Estimates for ideal, clean interfaces

Compound & Method & Remark & Work of separation [J/m²] \\
\hline
baddeleyite-type ZrO$_2$(−111)/Ca(111) interface & estimated r2SCAN+rVV10 & this method failed a lab check: a work of adhesion's change between two substrates & 1.31 \\
tetragonal Ta$_2$Ni(101)/rhombohedral SrCN$_2$(11-20) interface & estimated r2SCAN+rVV10 & this method failed a lab check: work of separation & 1.28 \\